# Values estimated by a neural network for known or invented materials (not first-principles results)

[ML-r2SCAN+U] Mg3Cr3FeRe3As6O36 (C2/m): lead of parallel spins over the best other order = -3 meV per magnetic atom
[ML-r2SCAN] Fe5AlB2 (I4/mcm): lead of parallel spins over the best other order = 69 meV per magnetic atom